Calculated results with some random noise added

## Si2N2O [Cmc21], 0 state of the interstitial Ar atom, orthorhombic
approximate r2SCAN results
migration barrier (along [0 0 1]): 0.52 eV

## CdTe [F-43m], interstitial Ge carrying total charge +2, zinc-blende
approximate HSE06 results
migration enthalpy (in all three dimensions): 0.65 eV

## wurtzite ZnO [P63mc], Li atom occupying a Zn site beside Li at a Zn site
approximate HSE06 results
-1/-2 level, VBM-referenced: 1.07 eV

## h-BN, C_N-V_N pair
approximate HSE06 results
remark: C_N–v_N(-1) has rearranged away from the named sites
pair binding energy (C_N(-1) + v_N(0) → C_N–v_N(-1)): 0.74 eV

## zinc-blende ZnTe, vacancy-mediated Ga_Zn (V_Zn partner) [-1]
approximate HSE06 results
kinetic barrier to long-range diffusion (in all three dimensions): 1.79 eV

## zircon, ZrSiO4, substitutional lanthanum on the zirconium sublattice next to nitrogen in place of one oxygen atom
approximate HSE06 results
position of the 0/-1 level above the VBM: 1.55 eV

## monoclinic ZrO2, empty O lattice site next to the Ti_Zr substitutional defect
approximate HSE06 results
complex binding energy for total charge +3: 0.6 eV

## α-quartz SiO2, Mg-on-Si substitution in the first coordination shell of S occupying one O site
approximate HSE06 results
energy of the -1/-2 transition above the valence band top: 4.24 eV